{"compound": "orthorhombic Pt₂ZnAg", "space_group": "Pbcm, #57", "system": "neutral Zn vacancy", "method": "ML-r²SCAN+rVV10", "change in net magnetic moment per vacancy [μB]": 0.000}
{"compound": "tetragonal dizirconium silicide (001) covered by orthorhombic LaRh(010)", "method": "ML-r²SCAN+rVV10", "shortest nearest-neighbour distance across the interface [Å]": 2.63}